Predictions of a model fitted to DFT for real and hypothetical materials (not simulated directly)

Task: estimate the ML-r2SCAN+rVV10 result for La₆PtSb₂ (Cm, no. 8).
Answer: interband ε2 at 1 eV 36.6

Q: What does ML-r2SCAN meta-GGA give for Sc₁₅IrPt₆Rh₂ (F4̄3m, no. 216)?
A: The reflectance at a wavelength of 450 nm is 48.2 %.

Task: estimate the ML-r2SCAN+U result for MgInMoF₆ (P3̄1c, no. 163).
Answer: maximum integrated spin magnetization within an atomic sphere 1.88 μ_B

Q: What does ML-r2SCAN+rVV10 give for CoNbTe₅ (Cmcm, no. 63)?
A: The mean atomic volume is 26.0 Å³ per atom.

Q: What does ML-r2SCAN+U+rVV10 give for Dy2Ga3Ni4F23 (P21)?
A: The elastic stiffness C12 is 42 GPa.

Q: What does ML-r2SCAN meta-GGA give for BeGeP₂ (Pna2₁, no. 33)?
A: The effective d33 along the optimum direction is 0.9 pC/N.

Q: What does ML-r2SCAN meta-GGA give for NdRh₃Si₂ (P6/mmm, no. 191)?
A: The density ρ is 8.61 g/cm3.

Q: What does ML-r2SCAN+rVV10 shifted to the HSE06 gap give for AgGaGeSe4 (I-4)?
A: The refractive index extrapolated to infinite wavelength is 2.71.